the LaAlxLu1−xO3 (x = 0.75)/CaHfxTi1−xO3 (x = 0.5) heterojunction, pseudomorphic on SrTiO3(001) was studied in an ML model of a dielectric-dependent hybrid with spin–orbit coupling (remark: this method failed a lab check), where its VBO (LaAl0.75Lu0.25O3 relative to CaHf0.5Ti0.5O3) equals 0.4 eV.

the β-AlxIn1−xGaO3 (x = 0.75)/β-Al1.5In0.25Ga0.25O3 heterojunction, pseudomorphic on β-Al0.5Ga1.5O3(−201) was studied in an ML model of a dielectric-dependent hybrid with spin–orbit coupling (remark: this method failed a lab check), where its VBO (β-Al0.75In0.25GaO3 relative to β-Al1.5In0.25Ga0.25O3) equals 0.2 eV.

Within an ML model of a dielectric-dependent hybrid with spin–orbit coupling, β-Al1.25Ga0.75O3/β-Al1.25In0.25Ga0.5O3 on β-Al0.75Ga1.25O3(010) (remark: this method failed a lab check) is found to have a VBO (β-Al1.25Ga0.75O3 relative to β-Al1.25In0.25Ga0.5O3) of 0.1 eV.

KTaO3/K0.5Na0.5TaO3 on NaSbO3(001) was studied in an ML model of a dielectric-dependent hybrid with spin–orbit coupling (remark: this method failed a lab check), where its VBO (KTaO3 relative to K0.5Na0.5TaO3) equals 0.0 eV.

Within an ML model of a dielectric-dependent hybrid with spin–orbit coupling, the BaSnxTi1−xO3 (x = 0.25)/AgTaxSb1−xO3 (x = 0.25) heterojunction, pseudomorphic on CaSnO3(001) (remark: this method failed a lab check) is found to have a VBO (BaSn0.25Ti0.75O3 relative to AgTa0.25Sb0.75O3) of -0.5 eV.

Within an ML model of a dielectric-dependent hybrid with spin–orbit coupling, AgNbO3/BaGeO3 on Ba0.5Ca0.5TiO3(001) (remark: this method failed a lab check) is found to have a VBO (AgNbO3 relative to BaGeO3) of 0.6 eV.

the KTaxNb1−xO3 (x = 0.5)/Ba0.5Ca0.5Hf0.25Sn0.75O3 heterojunction, pseudomorphic on AgTaO3(001) was studied in an ML model of a dielectric-dependent hybrid with spin–orbit coupling (remark: this method failed a lab check), where its VBO (KTa0.5Nb0.5O3 relative to Ba0.5Ca0.5Hf0.25Sn0.75O3) equals 0.5 eV.

Within an ML model of a dielectric-dependent hybrid with spin–orbit coupling, BaSn0.75Ge0.25O3/Ca0.5Pb0.5SnO3 on LaAl0.75Ga0.25O3(001) (remark: this method failed a lab check) is found to have a VBO (BaSn0.75Ge0.25O3 relative to Ca0.5Pb0.5SnO3) of -1.4 eV.